Estimated by a model fitted to DFT

We ran ML-predicted r2SCAN+rVV10 on cubic SrTl (111) with an orthorhombic Ni2Si (001) overlayer and found that its work of separation per unit area is 2.29 J/m².